A fitted model's guesses for materials that may not exist (not calculations)

Crystal  Theory  Remark  Formation energy E_f [eV per atom]
amorphous Te0.66Se0.23Ge0.11  ML-r2SCAN+rVV10  a learned potential made the glass  0.05
amorphous Si50Co22Ti20P8 oxide  ML-r2SCAN+rVV10  a learned potential made the glass  -2.79
amorphous Hf76Fe24 oxynitride with 45% N  ML-r2SCAN+rVV10  a learned potential made the glass  -2.48
amorphous Sn0.51Al0.45Ge0.04O1.78  ML-r2SCAN+rVV10  a learned potential made the glass  -2.32
amorphous W0.77Zr0.23  ML-r2SCAN  a learned potential made the glass  0.36
amorphous Te62Mg29Y9 oxynitride with 20% N  ML-r2SCAN+rVV10  a learned potential made the glass  -1.57
amorphous Al39Hf28Co18Mg15 oxide  ML-r2SCAN+rVV10  a learned potential made the glass  -3.16
amorphous Si40W46H9O5 at 2.879 g/cm³  ML-r2SCAN+rVV10  a learned potential made the glass  0.21
amorphous Te0.49Se0.42Sc0.09  ML-r2SCAN+rVV10  a learned potential made the glass  -0.14
amorphous As0.77Ge0.23  ML-r2SCAN+rVV10  a learned potential made the glass  0.06
amorphous As50Ca26Mg24 oxynitride with 37% N  ML-r2SCAN+rVV10  a learned potential made the glass  -1.79
amorphous In0.35Sn0.34Sr0.31O1.51  ML-r2SCAN+rVV10  a learned potential made the glass  -2.12
amorphous B0.58Si0.25P0.17O1.79  ML-r2SCAN+rVV10  a learned potential made the glass  -2.58
amorphous Te0.53Al0.41Sr0.06O1.74  ML-r2SCAN+rVV10  a learned potential made the glass  -1.98
amorphous phosphorus lanthanum aluminum oxynitride (La/(P+La+Al) = 0.33, Al/(P+La+Al) = 0.14, N/(N+O) = 0.16)  ML-r2SCAN+rVV10  a learned potential made the glass  -2.81
amorphous Si0.76In0.1Zn0.08Ga0.06O1.84  ML-r2SCAN+rVV10  a learned potential made the glass  -2.70
amorphous Se0.63Ge0.26Sb0.11  ML-r2SCAN+rVV10  a learned potential made the glass  -0.19
amorphous B0.57Ti0.27Zr0.16  ML-r2SCAN  a learned potential made the glass  -0.52
amorphous Sb40Si19Ta32Se9  ML-r2SCAN+rVV10  a learned potential made the glass  -0.07
amorphous Zr0.47Sb0.22Te0.17Se0.14  ML-r2SCAN+rVV10  a learned potential made the glass  -0.74
amorphous S-Si-In (30 at.% Si and 20 at.% In, balance S)  ML-r2SCAN+rVV10  a learned potential made the glass  -0.43
amorphous Se0.55Sb0.27Ga0.18  ML-r2SCAN+rVV10  a learned potential made the glass  -0.34
amorphous Si91Ca9 oxynitride with 47% N  ML-r2SCAN+rVV10  a learned potential made the glass  -2.02
amorphous Si0.45H0.31Ni0.24 (ρ = 2.024 g/cm³)  ML-r2SCAN+rVV10  a learned potential made the glass  0.00
amorphous Zr4Te49Se47  ML-r2SCAN+rVV10  a learned potential made the glass  0.01
amorphous Ta0.49Nb0.28Al0.23  ML-r2SCAN  a learned potential made the glass  0.00
amorphous In50Ge27Sn23 oxide  ML-r2SCAN+rVV10  a learned potential made the glass  -1.77
amorphous Sc55Zr33Al12 oxynitride with 72% N  ML-r2SCAN+rVV10  a learned potential made the glass  -2.26
amorphous Ge19P58Te23  ML-r2SCAN+rVV10  a learned potential made the glass  0.11
amorphous Se0.81Ge0.14Te0.05  ML-r2SCAN+rVV10  a learned potential made the glass  -0.03
amorphous boron aluminum magnesium silicon oxynitride (Al/(B+Al+Mg+Si) = 0.28, Mg/(B+Al+Mg+Si) = 0.13, Si/(B+Al+Mg+Si) = 0.05, N/(N+O) = 0.73)  ML-r2SCAN+rVV10  a learned potential made the glass  -1.54
amorphous Ge43Si29Al28 oxynitride with 24% N  ML-r2SCAN+rVV10  a learned potential made the glass  -2.03